Neural-network predictions:

[ML-HSE06] La2O2Te in Amm2, (111) surface, from the bulk band edges: ionization energy = 4.4 eV
[ML-HSE06] Er2O2S (0001) in No. 164, from the bulk band edges (remark: 4f levels left out): ionization energy = 6.0 eV
[ML-HSE06] Cs2Cu2TiTe4 in C222, (041) surface, from the bulk band edges: ionization energy = 4.3 eV
[ML-r2SCAN] Ru2Gd5O12 (001) in No. 12, from the bulk band edges: ionization energy = 5.6 eV
[ML-r2SCAN+rVV10] P2Te3 (201) in No. 12, from the bulk band edges: ionization energy = 4.9 eV
[ML-r2SCAN] InLaN2 (10-14) in No. 166, from the bulk band edges: ionization energy = 3.5 eV
[ML-HSE06] NiRa2TeO6 (10-14) in No. 166, from the bulk band edges: ionization energy = 5.5 eV
[ML-HSE06] CaZn2(AsO4)2 in P-1, (100) surface, from the bulk band edges: ionization energy = 8.8 eV
[ML-HSE06] AlSb in F-43m, (110) surface, from the bulk band edges: ionization energy = 5.2 eV
[ML-r2SCAN] Ag2KSbS3 (10-3) in No. 2, from the bulk band edges: ionization energy = 5.0 eV
[ML-HSE06] C2H3MoN4S (001) in No. 14, from the bulk band edges: ionization energy = 5.8 eV
[ML-HSE06] InAlTe2 in R3m, (0001) surface, from the bulk band edges: ionization energy = 4.9 eV